Neural-network predictions.

HfRuTe$_4$ bilayer by ML-r2SCAN+rVV10 (remark: this method failed a lab check) => W$_{sep}$ 0.359 J/m²
BiOI bilayer by ML-r2SCAN+rVV10 (remark: this method failed a lab check) => W$_{sep}$ 0.270 J/m²
MnCl(OH)$_2$ bilayer by ML-r2SCAN+rVV10 (remark: this method failed a lab check) => W$_{sep}$ 0.524 J/m²
two-layer bismuth by ML-r2SCAN+rVV10 (remark: this method failed a lab check) => W$_{sep}$ 0.374 J/m²